## CdInAgS6 [Pm]
ML-r²SCAN+rVV10 results
bulk elastic modulus: 54 GPa